The numbers that follow are not calculations or measurements: all are machine-learned estimates of what the specified method would give. Some random noise has been added.

ML-estimated HSE06 pairing energy (isolated neutral defects minus neutral pair, positive if bound) for a single Te atom replacing O and Sc on the Zr sublattice in adjacent positions in the ZrO2 (P21/c) lattice: 1.7 eV.
With ML-estimated r2SCAN, the segregation energy for an extra vanadium atom between lattice sites at the interface between amorphous Zr0.9Y0.1O1.95 and Si(001) (remark: an idealized interface; a learned potential made the glass) is 0.0 eV.
Within ML-estimated HSE06, the interstitial binding energy (relative to the existing neutral cluster and a distant neutral interstitial, positive if bound) for the complex formed when one Al atom in an interstitial position joins the vacancy-centred SeV cluster in silicon comes to 5.3 eV.
Our ML-estimated r2SCAN estimate of the segregation energy (minimum dopant energy over interface sites minus its energy within the semiconductor) for Al substituting for Si where Ca5Ge3 meets SiGe(110) (remark: an idealized interface) is -0.7 eV.
ML-estimated HSE06 predicts the neutral-pair binding energy for a defect pair in Si (Fd-3m) with interstitial Zn next to a single Al interstitial to be 0.92 eV.
Result for the defect in germanium made by adding the Ag interstitial to the vacancy-centred Mg4V cluster (remark: all defects neutral), ML-estimated HSE06 level, binding energy of the added interstitial: 3.2 eV.
For reference, the ML-estimated r2SCAN interfacial dopant segregation energy for Mg substituting for Si at the junction of Ir and Si(110) (remark: an idealized interface) is about -3.48 eV.
If you need the neutral-state binding energy for the first-neighbour pair formed by Zr on the Mo sublattice and a vacancy left by a missing Se atom in monolayer MoSe2, ML-estimated HSE06 gives 1.4 eV.
The value we adopt for the ML-estimated r2SCAN work of separation (relaxed separated slabs minus the joined interface, per unit area, with the impurity on its preferred side) of a layer of CuPd(110) on a substrate of HfO2(101) (tetragonal zirconia structure) with Mg at 13.4 atoms per nm² sandwiched between them (remark: not checked against measurements) is about 0.8 J/m².
The value we adopt for the ML-estimated HSE06 binding energy (neutral pair relative to its separate neutral parts, positive if bound) of an extra Mo atom between lattice sites in the first coordination shell of substitutional F on the O site in θ-Al2O3 is about 0.1 eV.
Q: What is the ML-estimated HSE06 association energy (energy released on pairing, with all species neutral) for interstitial Zr immediately neighbouring interstitial Hf in fluorite CeO2? A: 0.18 eV.
